# Properties predicted by machine learning for materials that may not exist (not first-principles results)

| Formula | Space group | Case | Functional | Remark | Result |
|---|---|---|---|---|---|
| CsRe2Si3BP10 | C2/m | (20-1) surface | ML-r²SCAN | - | E<sub>surf</sub> 0.2 J m⁻² |
| Os<sub>2</sub>RbCs<sub>3</sub>O<sub>8</sub> | P-3m1 | - | ML-r²SCAN | - | average electron effective mass 9 m_0 |
| amorphous Zr36C33Y31 oxide | - | - | ML-r²SCAN | a learned potential made the glass | static dielectric constant ε<sub>0</sub> 16 |
| TiN(001) bonded to VC(001) (rock salt structure) | - | - | ML-r2SCAN+rVV10 | this method failed a lab check | work of separation (WoS) 1.4 J m⁻² |
| TaNiLaCaO<sub>6</sub> | Pc | - | ML-r2SCANh | - | electronic contribution to the dielectric constant 4.4 |
| Al<sub>2</sub>PtCoGe<sub>2</sub> | P-1 | - | ML-r²SCAN | - | modulus of rigidity 56 GPa |
| melt-quenched amorphous Ta<sub>0.56</sub>Ti<sub>0.26</sub>Pb<sub>0.18</sub>O<sub>2.1</sub> | - | - | ML-r²SCAN | a learned potential made the glass | static dielectric constant ε<sub>0</sub> 22 |
| (012)-oriented ordered TiSn<sub>0.75</sub>Si<sub>0.25</sub> surface | P2<sub>1</sub>/m | - | ML-r²SCAN | - | E<sub>surf</sub> 1.1 J m⁻² |
| Pd | Fm-3m | Ge at infinite dilution | ML-r²SCAN | - | E<sub>sol</sub> relative to the pure solute element -1.4 eV |
| TiN(001) on Al2O3(100) (β-gallia structure) | - | - | ML-r2SCAN+rVV10 with HSE06 band edges | - | Schottky barrier to the conduction band 1.5 eV |
| TlSr<sub>3</sub>P<sub>3</sub> | Cmce | - | ML-r2SCAN and r2SCAN+rVV10 | - | electronic contribution to the dielectric constant 9 |
| (11-20)-oriented FeK<sub>3</sub>Si<sub>2</sub>O<sub>7</sub> surface | P6<sub>3</sub> | - | ML-r²SCAN | - | ionisation energy 3.7 eV |
| amorphous Al56Zr27Hf17 oxide | - | - | ML-r2SCAN with HSE06's shift | a learned potential made the glass; this method failed a lab check | estimated optical band gap E<sub>g</sub> from the Tauc plot 5.5 eV |
| V<sub>2</sub>PbCaO<sub>8</sub> | I-4m2 | - | ML-r²SCAN | - | static dielectric constant 17 |
| RbHf2Y2 | I4/mmm | - | ML-HSE06 | - | estimated electronic band gap 0.0 eV |
| GdScB<sub>2</sub>O<sub>6</sub> | R-3 | - | ML-r²SCAN | - | high-frequency dielectric constant ε<sub>∞</sub> (r2SCAN) 3.5 |